Calculated results with some random noise added

[approximate HSE06 hybrid DFT] orthorhombic HfO₂ (Pca2₁), N replacing O neighboring Ta replacing Hf (remark: some electrons of N_O–Ta_Hf(-4) may be the host's own; some electrons of N_O–Ta_Hf(-5) may be the host's own; N_O–Ta_Hf(-5) may not be converged): transition level ε(4−/5−) measured down from the CBM = 0.66 eV
[approximate HSE06 hybrid DFT] monoclinic HfZrO₄ (Pc), N replacing O neighboring an O vacancy, alloy in an ordered configuration (remark: a level of N_O–v_O may be missing): transition level ε(−/2−) measured down from the CBM = 0.45 eV
[approximate HSE06 hybrid DFT] β-Ga₂O₃, N replacing O neighboring Zn replacing Ga (remark: N_O–Zn_Ga(+6) is lower with its parts further apart; N_O–Zn_Ga(+6) may not be converged; the host may rearrange around N_O–Zn_Ga(+4)): transition level ε(6+/4+) measured down from the CBM = 3.89 eV
[approximate HSE06 hybrid DFT] 4H-SiC, Be replacing Si neighboring vanadium replacing Si: transition level ε(−/2−) measured down from the CBM = 1.59 eV